Surrogate-model predictions

Q: What does ML-estimated r²SCAN+rVV10 give for an Ag$_{3}$Sn(001) (Pmmn)/Mo(100) (Im$\bar{3}$m) junction?
A: The W$_{sep}$ is 3.31 J m-2.

Q: What does ML-estimated r²SCAN+rVV10 give for a DyH$_{2}$(110) (Fm$\bar{3}$m)/InSe(0001) (P6$_{3}$/mmc) junction (remark: this method failed a lab check: work of separation)?
A: The W$_{sep}$ is 0.69 J m-2.

Task: estimate the ML-estimated r²SCAN+rVV10 result for a TaN(10$\bar{1}$0) (P$\bar{6}$2m)/V$_{3}$B$_{2}$(110) (P4/mbm) junction.
Answer: W$_{sep}$ 4.92 J m-2

Task: estimate the ML-estimated r²SCAN+rVV10 result for Fm-3m TaN(100) on Fd-3m ZnRh2O4(100) (remark: this method failed a lab check: work of separation).
Answer: W$_{sep}$ 3.24 J m-2

Task: estimate the ML-estimated r²SCAN+rVV10 result for a ZnP$_{2}$(001) (P4$_{3}$2$_{1}$2)/Sr$_{3}$BiN(110) (Pm$\bar{3}$m) junction.
Answer: W$_{sep}$ 0.82 J m-2

Task: estimate the ML-estimated r²SCAN+rVV10 result for Pnma Ru2Si(010) on R-3m KLaS2(10-14) (remark: this method failed a lab check: work of separation).
Answer: W$_{sep}$ 1.33 J m-2

Q: What does ML-estimated r²SCAN+rVV10 give for a La$_{2}$O$_{2}$Te(101) (I4/mmm)/Nd$_{2}$O$_{2}$Se(0001) (P$\bar{3}$m1) junction?
A: The W$_{sep}$ is 0.86 J m-2.

Q: What does ML-estimated r²SCAN+rVV10 give for a HfO$_{2}$(100) (Pca2$_{1}$)/K$_{3}$OI(100) (Pm$\bar{3}$m) junction?
A: The W$_{sep}$ is 2.18 J m-2.

Task: estimate the ML-estimated r²SCAN+rVV10 result for a CsH(110) (Fm$\bar{3}$m)/CuAlSe$_{2}$(110) (I$\bar{4}$2d) junction.
Answer: W$_{sep}$ 0.59 J m-2

Q: What does ML-estimated r²SCAN+rVV10 give for La(001) on SrO(110) (rock salt structure) (remark: this method failed a lab check: a work of adhesion's change between two substrates)?
A: The W$_{sep}$ is 1.51 J m-2.

Task: estimate the ML-estimated r²SCAN+rVV10 result for C54-structured TiSi$_{2}$(111) with a Fe(110) overlayer (remark: this method has passed no lab check, and failed one on pairs that react).
Answer: W$_{sep}$ 4.06 J m-2

Task: estimate the ML-estimated r²SCAN+rVV10 result for I4/mcm Ta2Ni(110) on Fm-3m PaN(100).
Answer: W$_{sep}$ 3.46 J m-2

Q: What does ML-estimated r²SCAN+rVV10 give for a DyH$_{2}$(110) (Fm$\bar{3}$m)/GaGeTe(0001) (R$\bar{3}$m) junction (remark: this method failed a lab check: work of separation)?
A: The W$_{sep}$ is 0.6 J m-2.

Task: estimate the ML-estimated r²SCAN+rVV10 result for a Ni(110) (Fm$\bar{3}$m)/Zr$_{2}$Ni(101) (I4/mcm) junction.
Answer: W$_{sep}$ 4.55 J m-2

Task: estimate the ML-estimated r²SCAN+rVV10 result for Pnma ZrGe(001) on P21/m ZrTe3(001).
Answer: W$_{sep}$ 0.96 J m-2

Q: What does ML-estimated r²SCAN+rVV10 give for P63/mmc Co(0001) on P6/mmm YCo5(10-10)?
A: The W$_{sep}$ is 3.65 J m-2.

Task: estimate the ML-estimated r²SCAN+rVV10 result for an YSi(001) (Cmcm)/NbAs(101) (I4$_{1}$md) junction.
Answer: W$_{sep}$ 2.06 J m-2

Q: What does ML-estimated r²SCAN+rVV10 give for I4/mcm Co2B(110) on I41md TaAs(103)?
A: The W$_{sep}$ is 3.25 J m-2.

Q: What does ML-estimated r²SCAN+rVV10 give for R-3m PdCoO2(01-15) on Pbcm PbO(100) (remark: this method failed a lab check: work of separation)?
A: The W$_{sep}$ is 1.03 J m-2.

Task: estimate the ML-estimated r²SCAN+rVV10 result for P63/mmc NbSe2(0001) on Pm-3m ThRh3(100).
Answer: W$_{sep}$ 2.45 J m-2

Q: What does ML-estimated r²SCAN+rVV10 give for a SnSe$_{2}$(0001) (P$\bar{3}$m1)/BaS$_{3}$(101) (P$\bar{4}$2$_{1}$m) junction?
A: The W$_{sep}$ is 0.37 J m-2.

Task: estimate the ML-estimated r²SCAN+rVV10 result for a ThNi$_{2}$(0001) (P6/mmm)/Sr$_{3}$P$_{2}$O$_{8}$(0001) (R$\bar{3}$m) junction (remark: this method failed a lab check: work of separation).
Answer: W$_{sep}$ 0.67 J m-2

Q: What does ML-estimated r²SCAN+rVV10 give for a Ru$_{2}$B$_{3}$(10$\bar{1}$2) (P6$_{3}$/mmc)/LaRh(010) (Cmcm) junction?
A: The W$_{sep}$ is 2.97 J m-2.

Task: estimate the ML-estimated r²SCAN+rVV10 result for I4/mmm In(001) on Fd-3m ZrW2(100).
Answer: W$_{sep}$ 3.31 J m-2